These calculated values have been blurred a little, so none is exact.

In the approximate r2SCAN with HSE06 band edges description of the CaAg/silicon(111) interface (remark: this method failed its lab check), the Ec − EF at the interface is about 0.55 eV.
Based on approximate r2SCAN with HSE06 band edges, the Ec − EF at the interface for LaGa2 on c-BN(110) (remark: this method failed its lab check) is estimated at 1.88 eV.
At the approximate r2SCAN+rVV10 with HSE06 band edges level, the Ec − EF at the interface for a V3B2(201) (P4/mbm)/Bi2MoO6(100) (Pca2_1) Schottky contact (remark: this method failed a lab check: a barrier's change between two metals on one substrate) is about -0.17 eV.
For Pbcn FeAl3Si2(001) on I-4 ZnAl2Te4(100) (remark: this method failed a lab check: a barrier's change between two metals on one substrate), the Ec − EF at the interface at the approximate r2SCAN+rVV10 with HSE06 band edges level of theory is about 1.80 eV.
Property: Ec − EF at the interface; system: a tungsten disilicide (001) (I4/mmm)/rubidium auride (110) (Pm-3m) Schottky contact (remark: this method failed a lab check: a barrier's change between two metals on one substrate); approximate r2SCAN+rVV10 with HSE06 band edges value: 0.06 eV.
For the zirconium carbide/AlGaN2(000-1) interface (remark: this method failed its lab check), the Ec − EF at the interface at the approximate r2SCAN with HSE06 band edges level of theory is 0.25 eV.
We report the approximate r2SCAN+rVV10 with HSE06 band edges Ec − EF at the interface for a NbIr(110) (P4/mmm)/hafnium triselenide (001) (P2_1/m) Schottky contact (remark: this method failed a lab check: a barrier's change between two metals on one substrate) as -0.10 eV.
This section concerns amorphous Si0.7Sc0.3O1.85 on GaN (remark: a learned potential made the glass; this method failed a lab check: barrier for electrons), whose conduction band offset ΔEc (positive if lower in GaN) in approximate r2SCAN with hybrid band edges is 3.4 eV.
We consider a tantalum(100) (Im-3m)/strontium telluride (100) (Fm-3m) Schottky contact (remark: this method failed a lab check: a barrier's change between two metals on one substrate), for which the approximate r2SCAN+rVV10 with HSE06 band edges Ec − EF at the interface is 0.02 eV.
In the approximate r2SCAN with HSE06 band edges description of the Pt2Ga3/zinc oxide (000-1) interface (remark: this method failed its lab check), the Ec − EF at the interface is about -0.1 eV.
As for a zirconium monosilicide (111) (Cmcm)/tellurium(10-10) (P3_121) Schottky contact (remark: this method failed a lab check: a barrier's change between two metals on one substrate), the Ec − EF at the interface with approximate r2SCAN+rVV10 with HSE06 band edges comes out at 0.15 eV.
The Ec − EF at the interface obtained with approximate r2SCAN+rVV10 with HSE06 band edges for silver(111) on tin dioxide (110) is about -0.19 eV.
Within the approximate r2SCAN with HSE06 band edges approximation, the Ec − EF at the interface for the Nb3Sb/diamond(001) interface (remark: this method failed its lab check) takes the value 4.08 eV.
The table lists the approximate r2SCAN+rVV10 with HSE06 band edges Ec − EF at the interface for a HfW2(110) (Fd-3m)/BaSiN2(010) (Cmce) Schottky contact (remark: this method failed a lab check: a barrier's change between two metals on one substrate) as about 0.56 eV.
If approximate r2SCAN with HSE06 band edges is used for the Rh3Te2/β-Ga2O3(100) interface (remark: this method failed its lab check), the resulting Ec − EF at the interface is about 0.7 eV.
For Bi(0001) on ZrO2(101) (tetragonal zirconia structure), approximate r2SCAN+rVV10 with HSE06 band edges gives the Ec − EF at the interface as 1.58 eV.
Based on approximate r2SCAN with HSE06 band edges, the Ec − EF at the interface for NiZn on GaN(0001) (remark: this method failed its lab check) is estimated at about 1.3 eV.
